Estimates for ideal, clean interfaces

compound  theory  remark  work of separation [J/m²]
Cmcm La3TaO7 (001) with a Pm-3m SrTiO3 (100) overlayer  surrogate r2SCAN+rVV10  -  1.9
Rh (111)/MgSiN2 (100) (β-NaFeO2 type)  surrogate r2SCAN+rVV10  this method failed its lab check  2.6
Pm-3m NbIr3(111) on F-43m CdTe(100)  surrogate r2SCAN+rVV10  this method failed a lab check: work of separation  2
P-3m1 SrMg2Sb2(10-11) on Cmcm Ta3N5(001)  surrogate r2SCAN+rVV10  -  1.2
Cu3Au(111) on Si-ended Mo3Si(110) (A15 structure)  surrogate r2SCAN+rVV10  this method has passed no lab check, and failed one on pairs that react  2.8
Ba (110)/OsB2 (110) (ruthenium diboride type)  surrogate r2SCAN+rVV10  this method has passed no lab check, and failed one on pairs that react  2
I-42m Ag2BaGeS4 (100) with a Fm-3m Au (111) overlayer  surrogate r2SCAN+rVV10  this method failed a lab check: work of separation  0.9
Pm-3m TiRu(100) on P21/c Ag2SiS3(001)  surrogate r2SCAN+rVV10  this method failed a lab check: work of separation  2.5